About these data: all values are estimated by a machine-learned model of the named method and are neither calculated nor measured. Some random noise has been added.

The entry for the (S_Te–Hf_Zn) defect complex in zinc-blende ZnTe records the surrogate DFT-HSE06 binding energy (positive if they attract) (between neutral defects) as 0.9 eV.
With exchange and correlation described by surrogate DFT-HSE06, the binding energy (positive if they attract) (between neutral defects) for the N_S–Si_S complex in molybdenite (MoS2) (P6_3/mmc) is 0.61 eV.
System: the F–C complex ($\mathrm{F_{i}}$–$\mathrm{C_{i}}$) in zinc(II) selenide (ZnSe); functional: surrogate DFT-HSE06; pair binding energy (positive means attraction) for neutral defects: 1.8 eV.
For the Zr-Au pair (Zr_i–Au_i) in zircon-type ZrSiO4, we find the surrogate DFT-HSE06 association energy (neutral pair from neutral constituents, energy released on pairing) to be about 2.7 eV.
Method: surrogate DFT-HSE06; property: binding energy E$_b$ (isolated defects minus complex) for neutral defects; structure: an As–H defect pair (As$_\text{Hf}$–H$_\text{i}$) in hafnium zirconate (HfZrO$_4$) (No. 7, modeled as an ordered alloy); value: about 2.0 eV.
Here the binding energy (positive if they attract) (between neutral defects) for a defect pair of a Ga vacancy and Sb incorporated on the N sublattice in GaN is given by surrogate DFT-HSE06 as 6.50 eV.
Modelling the Ge-vacancy pair (GeTi–VTi) in tetragonal SrTiO₃ (I4/mcm) with surrogate DFT-HSE06, one finds that the E_bind for neutral pair from neutral constituents (positive if bound) is 0.3 eV.
[surrogate DFT-HSE06] The E_b (neutral pair from neutral constituents, energy cost of separating the pair) for the Cu-Br pair (Cu_Mo–Br_S) in molybdenite (moly disulfide) (P63/mmc) is 2.29 eV.
Using surrogate DFT-HSE06, we find that the binding energy (positive if they attract) (between neutral defects) for a defect pair of Ta in an interstitial position and a Bi atom occupying a Cd lattice site (Taᵢ–Bi_Cd) in cubic cadmium telluride is 2.2 eV.
For a system consisting of Sb on La's site next to Te on O's site in hexagonal La2O3 (P-3m1), the surrogate DFT-HSE06 binding energy for neutral defects (> 0 is attractive) is 0.2 eV.
Evaluating the binding energy (positive if they attract) (between neutral defects) for a pair made of an As atom occupying an O lattice site and vanadium at an interstitial site in wurtzite beryllium oxide (P6$_{3}$mc, #186) with surrogate DFT-HSE06 gives 6.4 eV.
The table lists the surrogate DFT-HSE06 pair binding energy (positive means attraction) for neutral defects for an indium substitutional on hafnium neighboring a missing oxygen atom in monoclinic HfO2 as about 3.9 eV.
